Machine-learning estimates, not calculations

With estimated HSE06, we obtain for the 1NN complex of Zr occupying one Ga site with F at a site normally held by N in wurtzite GaN a pair binding energy at total charge +1 of 0.56 eV.
Calculations on Li on the Al sublattice in the first coordination shell of Sr substituting for Al in wurtzite AlN (P63mc) with ML-HSE06 yield a complex binding energy for total charge -2 of 0.27 eV.
With surrogate HSE06, we obtain for Al on Si's site next to Zn on Si's site in α-quartz SiO2 a binding energy for Al_Si(-1) + Zn_Si(-1) → Al_Si–Zn_Si(-2) of -0.3 eV.
With surrogate HSE06, we obtain for Al on Si's site next to interstitial N in 4H-SiC a binding energy (positive if they attract) (Al_Si(0) + N_i(+2) → Al_Si–N_i(+2)) of 1.42 eV.
With ML-HSE06, we obtain for Si substituting for O as a nearest neighbour of substitutional Sn on the Al site in theta-Al2O3 a pair binding energy for a Fermi level at the conduction band's bottom of 0.52 eV.
With ML-HSE06, we obtain for a nearest-neighbor pair of a sodium atom occupying a hafnium site and lithium substituting for hafnium in baddeleyite-type HfO2 a binding energy (attraction positive) for Li_Hf(0) + Na_Hf(-1) → Li_Hf–Na_Hf(-1) of 1.42 eV.
Calculations on the Ba_Ga substitutional defect and Ti on the Ga sublattice side by side in monoclinic Ga2O3 with ML-predicted HSE06 yield a complex binding energy for total charge 0 of 0.72 eV.
Calculations on Ga on La's site next to interstitial vanadium (V, which isn't a vacancy) in hexagonal La2O3 (P-3m1) with surrogate HSE06 yield a binding energy E_b (Ga(La)[0] + vanadium(i)[0] → (Ga(La)–vanadium(i))[0], isolated defects minus complex) of 1.04 eV.
With ML-estimated HSE06, we obtain for Zn substituting for Si paired with a single Ca atom replacing Si at nearest-neighbour distance in β-Si3N4 a binding energy (positive if they attract) (Ca_Si(-1) + Zn_Si(-2) → Ca_Si–Zn_Si(-3)) of -0.51 eV.
With ML-estimated HSE06, we obtain for tin at a silicon site next to a K_i interstitial in Si-I a pair binding energy for a Fermi level at the valence band's top of 0.1 eV.
With ML-predicted HSE06, we obtain for a single S atom replacing O paired with Lu at a site normally held by Zn at nearest-neighbour distance in zincite (ZnO) a binding energy associated with Lu_Zn(+1) + S_O(0) → Lu_Zn–S_O(+1) of -0.22 eV.